# Neural-network predictions

We ran ML-r2SCAN+rVV10 on a (010)-oriented ZnAl$_{2}$GeN$_{4}$ surface (Pc) and found that its ionization energy is 5.67 eV.
We ran ML-r2SCAN+rVV10 with HSE06 band edges on a rhombohedral Ca$_{2}$PI(10$\bar{1}$4)/cubic BaF$_{2}$(110) junction and found that its valence offset (film less substrate) is 5.85 eV.
We ran ML-r²SCAN on a neutral O-site vacancy in CaSiO$_{3}$ (P2$_{1}$/m) (O-rich limit) and found that its formation energy is 5.88 eV.
When Ga$_{2}$AtBr$_{3}$F$_{2}$ (Pccn) is calculated with ML-r2SCAN+rVV10, the estimated band gap is 2.57 eV.
We ran ML-r²SCAN on the (10-10) surface of Zr4SnN3 (P63/mmc) and found that its surface energy is 1.61 J/m².
We ran ML-r2SCAN+rVV10 with HSE06 band edges on monolayer WSi2N4 on Zn(10-10) (remark: this method failed a lab check) and found that its electron barrier is 1.17 eV.
We ran ML-HSE on a Cl-for-S substitution in tetragonal Al$_{2}$S$_{3}$ (remark: further charges may be stable) and found that its transition level above valence band (+1/0) is 2.52 eV.
When Re$_{2}$Tc$_{4}$O$_{21}$ (I$\bar{4}$m2) is calculated with ML-r²SCAN, the electron effective mass is 6.2 electron masses.